Rough figures, taken from calculations and perturbed at random.

The approximate r²SCAN+rVV10 with HSE06 band edges functional places the band offset CBM(BaAu2O4) − CBM(BaS) for tetragonal BaAu2O4(112) on a cubic BaS(100) substrate at about -0.46 eV.
We consider diffusion of interstitial Li in zircon-type ZrSiO4 (q = +1), for which the approximate r2SCAN meta-GGA upper limit on E_mig for 3D diffusion is about 1.2 eV.
Using approximate r2SCAN meta-GGA, we find that the grain boundary segregation free energy for F dissolved in Cu at 450 K is -0.95 eV.
This section concerns ZrNBr/BiI3 bilayer, whose band offset CBM(ZrNBr) − CBM(BiI3) in approximate r²SCAN+rVV10 with HSE06 band edges is 0.2 eV.
The entry for cubic Lu2Ti2O7(110) on a cubic Tl2PtCl6(110) substrate records the approximate r²SCAN+rVV10 with HSE06 band edges band offset CBM(Lu2Ti2O7) − CBM(Tl2PtCl6) as 2.1 eV.
For the (C_{O}–N_{O}) defect complex in bixbyite In2O3 (remark: C_O–N_O(+5) may not be converged), approximate HSE06 hybrid DFT gives the (5+/3+) thermodynamic transition level below the conduction band edge as about 0.87 eV.
The highest transition state energy for dopant hopping that approximate r2SCAN meta-GGA assigns to the La–vacancy pair moving on the In sublattice in bixbyite In2O3 (q = -3) is about 1.58 eV.
Within approximate HSE06 hybrid DFT, the binding energy (positive if bound) for neutral pair from neutral constituents for the (Be_{Ga}–Sn_{Ga}) defect complex in GaN comes to 3.6 eV.
When C on N's site next to C on N's site in wurtzite AlN (P63mc) is treated with approximate r2SCAN meta-GGA, the binding energy (positive if bound) for (C_{N}–C_{N})²⁺ from C_{N}⁺ + C_{N}⁺ is 1.86 eV.
For SbI3 on ZrS2, the approximate r²SCAN+rVV10 with HSE06 band edges band offset CBM(SbI3) − CBM(ZrS2) is about 0.9 eV.
